Approximate values: calculated results with some random noise added.

As for diffusion of the N$_{\mathrm{As}}$-Va$_{\mathrm{As}}$ complex in cubic AlAs (#216, zinc-blende, 1- charge state), the 3D migration energy barrier E$_{m}$ with approximate r2SCAN meta-GGA comes out at 2.0 eV.
Here the segregation energy at the most favourable site for Cl solute in Ti at 800 K is given by approximate r2SCAN meta-GGA as -0.4 eV.
When the Ga-Ti pair (Ga$_{\mathrm{Mg}}$–Ti$_{\mathrm{Mg}}$) in periclase (MgO) is treated with approximate HSE06 hybrid DFT, the (-/+) CTL below the CBM is about 1.4 eV.
For a system consisting of the N-W pair (N$_{\mathrm{O}}$–W$_{\mathrm{Hf}}$) in monoclinic HfZrO$_{4}$ (#7, ordered alloy structure) (remark: some electrons of N_O–W_Hf(-4) may be the host's own; a level of N_O–W_Hf may be missing), the approximate r2SCAN meta-GGA (4-/3-) CTL above the VBM is 4.33 eV.
If you need the per-defect segregation energy for a Σ3(112) grain boundary in tungsten with carbon segregated to interstitial site 1, in a 2-fold cell, approximate r2SCAN (VASP, on a learned potential's structure, cutoff ev: 450, mesh ang: 32, semicore: True) gives -1.6 eV.
Question: For the Sn_Si defect coordinated to 1 Ge and 3 Si at site 1 in plane 3 of Si$_{0.5}$Ge$_{0.5}$/a-Ti$_{0.50}$(Si,Ge)0.50 junction sample 13, what is the energy change on segregation from the bulk in approximate HSE06 (VASP, unrelaxed, k points: 2, spin orbit: False)? Answer: 0.15 eV.
For P31c Si3N4(10-10) on F-43m CdTe(110), the approximate r2SCAN+rVV10 with HSE06 band edges valence band offset E$_{v}$(Si$_{3}$N$_{4}$) − E$_{v}$(CdTe) is -1.76 eV.
For the N-vacancy pair (N$_{\mathrm{O}}$–Va$_{\mathrm{O}}$) in monoclinic InGaZnO$_{4}$ (#10, ordered alloy structure) (remark: the host may rearrange around N_O–v_O(+4); N_O–v_O(+4) may not be converged), we find the approximate r2SCAN meta-GGA (2+/4+) CTL above the VBM to be about 0.27 eV.
Result for C substituting for Si in plane 4 (site 1, 4 Si neighbors) at the a-Ti$_{0.50}$Si$_{0.50}$/Si interface, wide sample 5, approximate r2SCAN (VASP, relaxed, cutoff ev: 450) level, energy change on segregation from the bulk: about -0.2 eV.
The approximate r2SCAN meta-GGA prediction for the 3D migration energy barrier E$_{m}$ of Sb migration by the interstitial mechanism in Y3Al5O12 (Ia-3d, garnet, charge -1) (remark: In r2SCAN a form with the displaced host atom further from the guest, or the host further rearranged, lies up to 0.4 eV below the lowest compact form; The lowest form's or the saddle's largest moves, in the smaller cell and then in HSE06, add up to over 0.8 Å, so HSE06's value is less sure) is 1.1 eV.
Method: approximate r2SCAN meta-GGA; property: lowest energy found at a separation of 4.24 Å relative to the nearest-neighbor pair (charge state -1); structure: the N-Ti pair (N$_{\mathrm{O}}$–Ti$_{\mathrm{Hf}}$) in monoclinic HfZrO$_{4}$ (#7, ordered alloy structure); value: about -0.06 eV.
The approximate r2SCAN meta-GGA number for the energy of segregation from the silicon interior to the interface of the Si$_{0.5}$Ge$_{0.5}$/Si(001) heterostructure with an interfacial Ge or Si atom replaced by P (areal density 0.84 × 10¹⁴ cm⁻²) (remark: the alloy is an ordered stand-in) is 0.03 eV.
The approximate HSE06 hybrid DFT data give the binding energy of the complex for neutral defects (energy released on pairing) for the P-S pair (P$_{\mathrm{Si}}$–S$_{\mathrm{Si}}$) in Si-I as about 1.42 eV.
Next is MnZr on amorphous ZrO2 (remark: a learned potential made the glass), where approximate r2SCAN meta-GGA puts the unrelaxed interfacial separation energy per unit area at about 3.67 J/m2.
The approximate r2SCAN meta-GGA 3D migration energy barrier E$_{m}$ for Ge migration by the vacancy mechanism in TaC (Fm-3m, rock-salt, on Ta's site, paired with a vacancy of Ta) (remark: The lowest form has the vacancy as far from the guest as the definition allows, so they may repel, and be kept together only by the definition) is 4.37 eV.
For a system consisting of the N-vacancy pair (N$_{\mathrm{O}}$–Va$_{\mathrm{O}}$) in wurtzite ZnO (#186), the approximate PBE0 (+/2+) CTL above the VBM is 1.11 eV.
For a system consisting of Ca solute in Ta at 900 K, the approximate r2SCAN meta-GGA free energy of solute segregation to grain boundaries is -1.4 eV.
Next is a Cmce LaOS(110)/R3m Sb$_{2}$TeSe$_{2}$(0001) stack, where approximate r2SCAN+rVV10 with HSE06 band edges puts the valence band offset E$_{v}$(LaOS) − E$_{v}$(Sb$_{2}$TeSe$_{2}$) at 0.93 eV.
